This document contains no calculations or measurements, only machine-learned estimates of what each named method would give. Some random noise has been added.

Note on Y on a lattice site neighboring Pt on a lattice site (YSi–PtSi) in diamond cubic Si (#227): E_bind for neutral pair from neutral constituents (positive means attraction) with surrogate HSE06 is 2.0 eV.
Based on surrogate HSE06, the attachment energy (one extra neutral interstitial joining a neutral cluster, positive if bound) for a vacant site bordered by one As in substitutional positions in diamond cubic Si (Fd-3m) after capturing an extra vanadium atom between lattice sites is estimated at 3.04 eV.
Surrogate r²SCAN work of separation (relaxed, with the impurity staying on whichever surface gives the lower energy) for Cr(110) deposited over 1/4 ML of carbon on ZnO(10-10) (remark: not checked against measurements): 1.2 J m⁻².
The surrogate HSE06 value of the sequential binding energy (energy with which the preformed neutral cluster holds one further neutral interstitial) for diamond cubic Si (#227) containing one chlorine atom in an interstitial position attached to a vacancy whose nearest neighbours include two Sb is about 3.21 eV.
According to surrogate HSE06, the E<sub>b</sub> for neutral pair from neutral constituents (positive means attraction) for Nb on Si's site next to interstitial Co in zinc-blende SiGe (F-43m, an ordered alloy) equals 1.1 eV.
Method: surrogate HSE06; property: complex binding energy for neutral defects (positive means attraction); structure: C on Y's site next to interstitial Hf in cubic Y2O3 (Ia-3); value: 6.1 eV.
Here the pair binding energy (energy released on pairing) for neutral pair from neutral constituents for the P_Te–Hf_i center in zinc-blende cadmium telluride is given by surrogate HSE06 as about 2.5 eV.
We report the surrogate HSE06 E_bind for neutral defects (positive = bound) for the barium-scandium pair (Ba_Ge–Sc_Ge) in zinc-blende Si0.5Ge0.5 (atomically ordered alloy) as 1.69 eV.
Evaluating the interface segregation energy (referenced to the dopant inside the semiconductor, negative if the best interface site attracts it) for Pd on SiGe(001) with sodium at an interstitial site at the interface (remark: an idealized interface) with surrogate r²SCAN gives -2.38 eV.
Note on the Fe(Hf)–S(O) pair in tetragonal HfSiO4 (I4_1/amd): complex binding energy (neutral defects, energy cost of separating the pair) with surrogate HSE06 is about 2.03 eV.
